Estimates for ideal, clean interfaces

ML-r2SCAN+rVV10 predicts that I4/mmm TiH2(101) on R3m MoS2(0001) (remark: this method failed a lab check: work of separation) has a work of separation of 1.24 J/m².